Estimated by a model fitted to DFT

| crystal | space group | system | theory | remark | result |
|---|---|---|---|---|---|
| α-Al2O3 | R-3c | Zr_Al substitution beside rhenium replacing an aluminum atom | ML-HSE06 | - | binding energy (positive if they attract) (between neutral defects) 1.26 eV |
| InGaZnO4 | P2/m | La_In-Co_i complex, an ordered alloy | ML-estimated HSE06 | shallow levels aren't counted | transition level for +3/+2 relative to the VBM 0.33 eV |